Output of a DFT surrogate for possibly hypothetical materials:

Na<sub>3</sub>Nb<sub>3</sub>TeO<sub>12</sub> (R3)
functional: ML-r²SCAN
remark: without LO-TO splitting
highest phonon wavenumber at q = 0 (without LO–TO splitting): 899 cm⁻¹